{"formula": "BaAcPO₄", "sg": "No. 107", "xc": "ML-r2SCAN+U shifted to the HSE06 gap", "reciprocal dispersive power": 20.4}